# Values estimated by a neural network for materials that may not exist (not calculations)

Compound, Symmetry, Theory, Result
NiHfO3, Amm2, ML-DFT (r2SCAN), effective hole mass 2.32 m_0
Zn2Al2O5, P2_1, ML-DFT (r2SCAN), effective hole mass 4.1 m_0
RbK5Cl6, C2/m, ML-r2SCAN+rVV10, effective hole mass 4.4 m_0
La2TlTaO7, P6_3cm, ML-DFT (r2SCAN), effective hole mass 3.7 m_0
YGaSe2, R-3m, ML-r2SCAN+rVV10, effective hole mass 0.229 m_0
CaSb2O4, C2/c, ML-DFT (r2SCAN), effective hole mass 2.32 m_0
CuMo2S2O6F6, R-3, ML-r2SCAN+rVV10, effective hole mass 9.0 m_0
InZrSe3, R-3, ML-r2SCAN+rVV10, effective hole mass 0.63 m_0
Li8Ca5MgSi4N12, P2/m, ML-DFT (r2SCAN), effective hole mass 1.53 m_0
Ge4H6O2N2, P2_1/c, ML-r2SCAN+rVV10, effective hole mass 1.72 m_0
C13H11ClN2O2, P-1, ML-r2SCAN+rVV10, effective hole mass 8.8 m_0
Ca2GeF8, C2/m, ML-DFT (r2SCAN), effective hole mass 7.9 m_0
Rb4MgF6, R-3c, ML-DFT (r2SCAN), effective hole mass 27.9 m_0
LiMoO4·3H2O, P63mc, ML-r2SCAN+rVV10, effective hole mass 11.2 m_0
BaAgAlTe3, P21/m, ML-r2SCAN+rVV10, effective hole mass 0.53 m_0
Na2CaHgF6, R3, ML-DFT (r2SCAN), effective hole mass 12.8 m_0
RaCN2, I4/mcm, "ML-r2SCAN, averaged at 300 K, over all directions", average effective mass of holes 1.29 m_0
MgLaCuGaO5, Cm, ML-DFT (r2SCAN), effective hole mass 0.86 m_0
C4H14Cl4PbBr2, P2_1/c, ML-r2SCAN+rVV10, effective hole mass 0.71 m_0
calcium heptafluorotantalate, P2_1/m, ML-DFT (r2SCAN), effective hole mass 7.2 m_0
SrY2GePbBr6, C2/m, ML-r2SCAN+rVV10, effective hole mass 0.77 m_0
Cr3Fe2As3Pb3O19, C2/c, ML-r2SCAN+U, effective hole mass 6.8 m_0
GdPdSbO6, P312, ML-DFT (r2SCAN), effective hole mass 3.4 m_0
KBaBi3WO9, C2/m, ML-DFT (r2SCAN), effective hole mass 1.98 m_0